Surrogate-model predictions

formula & theory & remark & ideal work of separation [J/m^2] \\
\hline
YGe(010)/AuZn(111) stack & estimated r2SCAN+rVV10 & - & 2.4 \\
NiAl(110) on a LaGaO$_3$(100) substrate & estimated r2SCAN+rVV10 & this method failed a lab check: a work of adhesion's change between two substrates & 1.5 \\